# ML estimates for known or invented materials

Crystal & Space group & Case & Theory & Remark & Result \\
\hline
La$_{0.5}$Bi$_{0.5}$Al$_{0.25}$Sc$_{0.75}$O$_3$–K$_{0.5}$Ag$_{0.5}$Ta$_{0.75}$Sb$_{0.25}$O$_3$ heterointerface (substrate: SrTiO$_3$(001)) & - & - & an ML model of a dielectric-dependent hybrid + SOC & this method failed a lab check & CBM of K$_{0.5}$Ag$_{0.5}$Ta$_{0.75}$Sb$_{0.25}$O$_3$ relative to La$_{0.5}$Bi$_{0.5}$Al$_{0.25}$Sc$_{0.75}$O$_3$ -0.8 eV \\
C$_{14}$H$_{18}$Cl$_2$N$_2$O$_2$Mn & Cc, monoclinic & - & ML-r2SCAN+rVV10 & - & effective mass of electrons 11 m_e \\
In$_{0.25}$Ga$_{0.75}$As$_{0.4375}$P$_{0.5625}$–AlGaAs (Al content 43.75%) heterointerface (substrate: In$_{0.125}$Ga$_{0.875}$P(001)) & - & - & ML-HSE06 + SOC & this method failed a lab check & CBM of Al$_{0.4375}$Ga$_{0.5625}$As relative to In$_{0.25}$Ga$_{0.75}$As$_{0.4375}$P$_{0.5625}$ 0.0 eV \\
Sr2La2O5 & P-1 & - & ML-r2SCAN+rVV10 & - & hole eff. mass 3 m_e \\
Al$_2$TeSe (11$\bar{2}$0) & R3m, rhombohedral & - & ML-DFT (r2SCAN) & - & ionization potential 5.3 eV \\
Y$_2$GeO$_5$ & Amm2, orthorhombic & - & ML-DFT (r2SCAN) & - & electronic contribution to the dielectric constant 3.6 \\
Ga$_3$AlN$_4$ & Pm, monoclinic & Co$_{\mathrm{Ga}}$ defect & ML-r2SCAN with HSE06 band edges & further charges may be stable & (0/1+) thermodynamic transition level above the valence band edge 0.8 eV \\
Ba$_7$Zr(BO$_3$)$_6$ & R$\bar{3}$, rhombohedral & Be$_{\mathrm{B}}$ defect & ML-hybrid DFT (HSE06) & further charges may be stable & acceptor ionization energy (1-/0) 1.2 eV \\
K$_2$NiO$_2$ & I4/mmm, tetragonal & - & ML-r2SCAN+U & - & effective mass of electrons 21 m_e \\
GaAsP (P content 25%)–Al$_{0.5}$Ga$_{0.5}$As$_{0.875}$P$_{0.125}$ heterointerface (substrate: In$_{0.1875}$Al$_{0.8125}$P(001)) & - & - & ML-HSE06 + SOC & this method failed a lab check & CBM of Al$_{0.5}$Ga$_{0.5}$As$_{0.875}$P$_{0.125}$ relative to GaAs$_{0.75}$P$_{0.25}$ -0.1 eV \\
bcc Ca & - & Sn as a dilute alloying solute & ML-DFT (r2SCAN) & - & heat of solution ΔH$_{sol}$ from the pure element -1.4 eV \\
Ga$_3$Ag$_3$Pd$_{16}$Au$_{14}$ & R$\bar{3}$, rhombohedral & - & ML-r2SCAN+rVV10 & - & enthalpy of formation -0.2 eV per atom \\
interface between ruthenium aluminide (110) and corundum-type indium oxide (0001) & - & - & ML-r2SCAN+rVV10 with HSE06 band edges & - & electron Schottky barrier -0.5 eV \\
monolayer platinum ditelluride supported on iridium ditelluride & - & - & ML-r2SCAN+rVV10 with HSE06 band edges & this method failed a lab check & electron Schottky barrier 0.7 eV \\
K$_4$ZnCdSn$_2$Te$_8$ & Cc, monoclinic & - & ML-r2SCAN+rVV10 & - & κ$_L$ (avg., isotopically pure, 300 K, r2SCAN-BTE) 0.3 W/m·K \\
RbY(SeO$_3$)Cl$_2$ (001) & P$\bar{1}$, triclinic & from the bulk band edges & ML-DFT (r2SCAN) & - & ionization potential 7.0 eV \\